Neural-network predictions for materials that may not exist (not calculations).

When Cu substituting for Be (CuBe) in Cs2Tl4Be2O5 (space group P42/mnm) is calculated with ML-HSE06 (remark: further charges may be stable), the transition level above valence band (0/-1) is 1.14 eV.
We ran ML-r2SCAN on CaNb2ZnSnO7 (space group Pbcm) and found that its hole mass is 1.18 m_e.
When the TiSi5N8 (11-21) surface (space group P-6) is calculated with ML-r2SCAN, the ionization potential is 5.69 eV.
We ran ML-r²SCAN+rVV10 with HSE06 band edges on I4/mcm Mo5Si3(110) on R-3c TeO3(01-12), fit 2 (remark: this method failed a lab check) and found that its electron barrier is -0.21 eV.